Q: What does ML-r²SCAN give for Hf3Zr6AlNi6Sb5 [P422]?
A: The shear modulus μ is 74 GPa.

Q: What does ML-r2SCAN+rVV10 give for amorphous As32Ga35Se33 (remark: a learned potential made the glass)?
A: The gravimetric density is 4.90 g/cm3.

Q: What does ML-r2SCAN+rVV10 give for a-Se-As-In (35 at.% As and 13 at.% In, balance Se) (remark: a learned potential made the glass)?
A: The gravimetric density is 4.85 g/cm3.

Q: What does ML-r2SCAN+rVV10 give for bilayer ScPSe3 (remark: this method failed a lab check)?
A: The separation energy per unit area is 0.258 J/m².

Q: What does ML-r2SCAN+D3 give for a-Se-Si-As (36 at.% Si and 11 at.% As, balance Se) (remark: a learned potential made the glass)?
A: The predicted energy gap excluding band tails is 2.11 eV.

Q: What does ML-r²SCAN give for YIrPdSi2 [I-4m2]?
A: The plasma frequency ω_p is 4.33 eV.

Task: estimate the ML-r²SCAN result for Co-Al-Fe metallic glass (12 at.% Al and 11 at.% Fe, balance Co) (remark: a learned potential made the glass).
Answer: gravimetric density 7.99 g/cm3

Q: What does ML-HSE06 with spin–orbit coupling give for the GaSb/GaAsSb (25% Sb) heterojunction, coherently strained to (001)-oriented GaSb (remark: this method failed a lab check)?
A: The valence band lineup (GaSb measured from GaAs0.75Sb0.25) is 0.10 eV.